Surrogate-model predictions

surrogate r2SCAN+rVV10 run on PrPt2 (111) with a VB (010) overlayer finished: separation work = 3.7 J/m2
surrogate r2SCAN+rVV10 run on P63/mmc V2GaC(0001) on P4/mmm PdHg(101) finished: separation work = 3.9 J/m2
surrogate r2SCAN+rVV10 run on P4mm BaTiO3(210) on P-3m1 CaMg2Sb2(0001) finished: separation work = 1.3 J/m2
surrogate r2SCAN+rVV10 run on CoB (210) with a Pd20Te7 (01-12) overlayer finished: separation work = 2.6 J/m2